Output of a DFT surrogate for real and hypothetical materials (not simulated directly)

We ran ML-r2SCAN+rVV10 and r2SCAN on Mn$_{3}$NbTe$_{2}$Se$_{2}$ [Cmm2, #35] and found that its maximum effective transverse piezoelectric coefficient e$_{31}$,f is 0.145 C m⁻².

When the MgS–In$_{0.0625}$Al$_{0.75}$Ga$_{0.1875}$As heterointerface on GaAs(001) is calculated with ML-HSE06 with spin–orbit coupling, the estimated band gap of the second layer is 1.96 eV.

We ran ML-r2SCAN+rVV10 on MgTi$_{4}$Te$_{8}$ [R$\bar{3}$m, #166] and found that its Im ε$_{inter}$ at ħω = 1 eV is 17.2.

When cubic FeCo (110) deposited on zinc-blende ZnTe (100) is calculated with ML-r2SCAN+rVV10, the closest atomic contact across the interface is 2.42 angstrom.

When RbSrBiTeO$_{6}$ [P4$_{2}$/mmc, #131] is calculated with ML-DFT (r2SCAN), the E is 164 GPa.

We ran ML-r2SCAN+rVV10 on Ba$_{6}$MgZnGaAg$_{3}$Po$_{3}$ [Cmmm, #65] and found that its net magnetic moment μ is 0.000 μB per atom.

When NH$_{4}$Mo$_{3}$S$_{6}$·NH$_{3}$ [P1, #1] is calculated with ML-r2SCAN+rVV10, the energy offset between the first and second valence bands is 0.314 eV.

We ran ML-DFT (r2SCAN) on NaLi$_{3}$Sb$_{4}$O$_{12}$ [R3m, #160] and found that its m* (hole polaron) is 12.8 m_0.

When Mg2TaPd9 [P4/mmm] is calculated with ML-DFT (r2SCAN), the density of states at the Fermi level is 0.65 per eV per atom.

We ran ML-r2SCAN+rVV10 shifted to the HSE06 gap on H$_{3}$Rh$_{3}$Br$_{2}$N [P31m, #157] and found that its n(0) is 3.08.

When Bi$_{3}$PS$_{2}$ [C2/c, #15] is calculated with ML-r2SCAN+rVV10, the total DOS at the Fermi energy calculated with SOC is 0.419 per eV per atom.

We ran ML-r2SCAN+rVV10 on ZnGe$_{2}$I$_{6}$ [Fdd2, #43] and found that its vibrational free energy F$_{vib}$ at T = 200 K is -32.2 meV/atom.